formula & symmetry & functional & result \\
\hline
Sc$_{12}$NiGe$_{9}$Pt$_{6}$Rh$_{2}$ & P3m1 & ML-r2SCAN & formation energy -1.13 eV per atom \\
amorphous Al51La26Si23 oxide & - & an ML model of a learned potential & density 3.82 g/cm³ \\